Estimates for ideal, clean interfaces

* Fm-3m Cu(110) on Fm-3m LiBr(100): ML-r2SCAN+rVV10 (remark: this method failed a lab check: work of separation) work of separation W_sep 0.51 J/m²
* hexagonal Ru(0001) grown on orthorhombic PdSi(011): ML-r2SCAN+rVV10 work of separation W_sep 3.75 J/m²
* Im-3m Nb(100) on P4/nmm PbBrF(001): ML-r2SCAN+rVV10 (remark: this method failed a lab check: work of separation) work of separation W_sep 1.23 J/m²
* I4/mmm Th2N2Te(101) on Pnma TlAgTe(100): ML-r2SCAN+rVV10 work of separation W_sep 0.79 J/m²
* hexagonal Hf(0001) grown on rhombohedral PdCoO2(01-15): ML-r2SCAN+rVV10 work of separation W_sep 4.98 J/m²
* P-3m1 MgI2(0001) on Fm-3m CsF(100): ML-r2SCAN+rVV10 work of separation W_sep 0.15 J/m²
* R-3m RbDyO2(10-14) on P63mc CuI(11-20): ML-r2SCAN+rVV10 work of separation W_sep 0.56 J/m²
* hexagonal Hf(10-10) grown on rock-salt HgPo(110): ML-r2SCAN+rVV10 work of separation W_sep 2.79 J/m²
* orthorhombic Li2PdO2(011) grown on cubic Ge(111): ML-r2SCAN+rVV10 work of separation W_sep 0.58 J/m²
* R-3m Ba2PCl(10-14) on P42/mnm TiO2(100): ML-r2SCAN+rVV10 work of separation W_sep 0.87 J/m²
* tetragonal FeNi(100) grown on cubic ZnSe(110): ML-r2SCAN+rVV10 (remark: this method failed a lab check: work of separation) work of separation W_sep 1.33 J/m²
* cubic HfC(100) grown on α-Mg3Sb2(0001): ML-r2SCAN+rVV10 (remark: this method failed a lab check: work of separation) work of separation W_sep 1.08 J/m²
* AlB2-type ThNi2(10-10) grown on orthorhombic Cu2GeTe3(101): ML-r2SCAN+rVV10 work of separation W_sep 2.69 J/m²
* R-3m RbLaSe2(0001) on R-3m Sr2NI(10-14): ML-r2SCAN+rVV10 work of separation W_sep 0.22 J/m²
* hexagonal Ru7B3(11-20) grown on fcc Cu(111): ML-r2SCAN+rVV10 work of separation W_sep 3.8 J/m²
* cubic BaNbO3(110) grown on CsCl-type HoHg(110): ML-r2SCAN+rVV10 work of separation W_sep 1.89 J/m²
* Pm-3m TmMg(100) on Fm-3m Rh(111): ML-r2SCAN+rVV10 work of separation W_sep 4.45 J/m²
* orthorhombic IrGe(001) grown on orthorhombic BaGeO3(001): ML-r2SCAN+rVV10 (remark: this method failed a lab check: work of separation) work of separation W_sep 1.05 J/m²
* P63/mmc Co(0001) on P42/mnm MoO2(101): ML-r2SCAN+rVV10 work of separation W_sep 2.25 J/m²
* rhombohedral As(0001) grown on tetragonal GeO2(110): ML-r2SCAN+rVV10 (remark: this method failed a lab check: work of separation) work of separation W_sep 0.39 J/m²
* R-3m Bi(0001) on P213 PtAl(111): ML-r2SCAN+rVV10 work of separation W_sep 1.53 J/m²
* I4/mmm WSi2(110) on Fm-3m ScSe(100): ML-r2SCAN+rVV10 work of separation W_sep 1.94 J/m²
* fcc Au(100) grown on TiO2(100) (P42/mnm): ML-r2SCAN+rVV10 (remark: this method failed a lab check: work of separation) work of separation W_sep 0.53 J/m²
* orthorhombic Co2Si(101) grown on orthorhombic Rh2O3(010): ML-r2SCAN+rVV10 (remark: this method failed a lab check: work of separation) work of separation W_sep 3.4 J/m²
* In(101)/RuO2(100) (rutile type): ML-r2SCAN+rVV10 (remark: this method has passed no lab check, and failed one on pairs that react) work of separation W_sep 1.64 J/m²
* Fm-3m Co2FeAl(110) on Cmce P(010): ML-r2SCAN+rVV10 (remark: this method failed a lab check: work of separation) work of separation W_sep 1.93 J/m²
* P-6m2 TaN(10-10) on P21/m MoTe2(001): ML-r2SCAN+rVV10 work of separation W_sep 0.46 J/m²
* cubic ScPd3(100) grown on bcc Nb(111): ML-r2SCAN+rVV10 work of separation W_sep 3.71 J/m²
* B2 VTc(110) grown on hexagonal Ho(0001): ML-r2SCAN+rVV10 work of separation W_sep 3.6 J/m²
* hexagonal Ru7B3(10-10) grown on orthorhombic Ir2Si(001): ML-r2SCAN+rVV10 work of separation W_sep 4.38 J/m²
* orthorhombic YSi(001) grown on tetragonal Nb3Si2(100): ML-r2SCAN+rVV10 work of separation W_sep 2.52 J/m²
* L21 Co2FeAl(100) grown on α-Pt2Si(100): ML-r2SCAN+rVV10 work of separation W_sep 3.67 J/m²